# Properties predicted by machine learning for known or invented materials (not calculations)

Calculations on Zr3Rh2AuZn3 (R-3) with ML-r²SCAN yield a bulk elastic modulus of 145 GPa.
With ML-r²SCAN, we obtain for Cd3GeSe2F6 (C2/m) a total (electronic + ionic) dielectric constant of 11.
Calculations on U5Bi4O(011) (Immm) with ML-r2SCAN+rVV10 yield a surface energy of 0.9 J/m^2.
Calculations on Pt (111) on a Li3PO4 (010) substrate with ML-r2SCAN+rVV10 with HSE06 band edges yield an electron barrier height of 5.1 eV.